Rough figures, taken from calculations and perturbed at random.

The short answer is that the approximate HSE E$_{b}$ (> 0 is attractive) for E$_{F}$ = E$_{v}$ + E$_{g}$/2 for As on C's site next to O on C's site in C (Fd-3m) (remark: As_C–O_C(0) has rearranged away from the named sites) is about 2.43 eV.
Approximate r²SCAN substitutional impurity energy in the fifth atomic plane of silicon, referenced to the principal interfacial site for Sb in place of Ge or Si at the interface of Ge on Si(110) (1.59×10¹⁴ per cm²): 0.01 eV.
Method: approximate dielectric-dependent hybrid with spin–orbit coupling; property: hole barrier from KTaO$_{3}$ into NaTa$_{0.25}$Nb$_{0.75}$O$_{3}$; structure: the KTaO$_{3}$–NaNb$_{0.75}$Ta$_{0.25}$O$_{3}$ heterointerface, pseudomorphic on KTaO$_{3}$(001); value: about -0.01 eV.
As for N on O's site next to Si on Al's site in alpha-Al2O3 (R-3c), the ΔE relative to the closest pair (lowest found, q = 0, d = 3.56 Å) with approximate r²SCAN comes out at 0.90 eV.
The approximate r²SCAN result for the segregation energy from bulk Al$_{0.25}$Ga$_{0.75}$N of Sn in place of Al or Ga at the interface of Al0.25Ga0.75N on GaN(0001) (0.95×10¹⁴ per cm²) is about -0.11 eV.
Our approximate r²SCAN+rVV10 with HSE06 band edges estimate of the n-type Schottky barrier for P63/mmc Tb(0001) on P42/mnm SnO2(100) (remark: this method failed a lab check: a barrier's change between two metals on one substrate; 4f levels left out) is -0.76 eV.
Our approximate r²SCAN estimate of the donor level (0/+1) above E$_{v}$ for the carbon–scandium complex (C$_{i}$–Sc$_{Si}$) in 4H-silicon carbide is about 1.11 eV.
With approximate HSE, the E$_{b}$ (> 0 is attractive) for neutral pair from neutral constituents for In on Si's site next to a vacancy of Si in diamond cubic Si (Fd-3m) is 2.16 eV.
